## BrSn (No. 14)
ML-r2SCAN+rVV10 results
predicted V(∂E_g^dir/∂V): 2.37 eV

## CFPa (No. 166)
ML-r²SCAN results
c-axis hole mass m_h,c: 8.5 m₀